* Hg₂MgSe₃ [Imm2], (110) surface plane: ML-r²SCAN IP 5.98 eV
* Cd₂InO₄Rb [R-3m], (0001) surface plane: ML-r²SCAN IP 1.37 eV
* BaSe [Ama2], (010) surface plane: ML-r²SCAN IP 4.26 eV
* BaCaCu₂Dy₄O₁₀ [Pmm2], (021) surface plane: ML-r²SCAN (remark: 4f levels left out) IP 4.22 eV